Estimated by a model fitted to DFT

Task: estimate the surrogate HSE06 result for a complex of Ga on the Zn site and Ge replacing a Zn atom in zinc-blende ZnS.
Answer: pair binding energy at total charge -1 0.26 eV

Task: estimate the estimated HSE06 result for one C atom in place of a host O atom adjacent to one Fe atom in place of a host Al atom in α-Al2O3 [R-3c] (remark: shallow levels aren't counted).
Answer: +3/+2 ionization level above the VBM 2.16 eV

Q: What does estimated HSE06 give for the Mn_Zr-Na_Zr complex in HfZrO4 [Pc] (an ordered alloy) (remark: shallow levels aren't counted)?
A: The depth of the -3/-4 level below the CBM is 3.1 eV.

Q: What does surrogate HSE06 give for Al on Si's site next to Ge on C's site in 4H-SiC [P63mc] (remark: shallow levels aren't counted)?
A: The thermodynamic charge transition level (0/-1) from the valence band is 1.31 eV.

Task: estimate the ML-estimated HSE06 result for Y on Si's site next to a vacancy of Si in zinc-blende SiGe [F-43m] (an ordered alloy).
Answer: binding energy (positive if they attract) (Y_Si(0) + v_Si(0) → Y_Si–v_Si(0)) 1.13 eV

Task: estimate the ML-HSE06 result for the C_i-Cu_i pair in zinc-blende GaAs.
Answer: energy released by the reaction C_i(-1) + Cu_i(+1) + e⁻ → C_i–Cu_i(-1) 1.06 eV

Task: estimate the ML-estimated HSE06 result for the Sc_Zr-Se_O pair in m-ZrO2.
Answer: binding energy (positive if they attract) (Sc_Zr(-1) + Se_O(+4) → Sc_Zr–Se_O(+3)) 1.48 eV

Q: What does surrogate HSE06 give for a single Co interstitial with substitutional Cu on the Si site as its nearest neighbour in ZrSiO4 [I41/amd] (remark: shallow levels aren't counted)?
A: The energy of the +1/0 transition below the conduction band bottom is 4.75 eV.

Task: estimate the estimated HSE06 result for substitutional K on the Al site and C substituting for Al on neighbouring sites in wurtzite AlN.
Answer: pair binding energy (C_Al(+1) + K_Al(+1) → C_Al–K_Al(+2)) 1.47 eV

Task: estimate the estimated HSE06 result for Nb on the Zn sublattice immediately neighbouring Hf at a site normally held by Zn in wurtzite ZnO [P63mc].
Answer: binding energy for E_F pinned at mid-gap -1.77 eV

Q: What does ML-predicted HSE06 give for chromium migration by the interstitial mechanism in HfO2 [P21/c] (monoclinic, charge +2)?
A: The migration energy is 2.95 eV.

Task: estimate the ML-HSE06 result for the F-on-C substitution and interstitial C side by side in cubic diamond (C).
Answer: binding energy (positive if they attract) (between neutral defects) 6.58 eV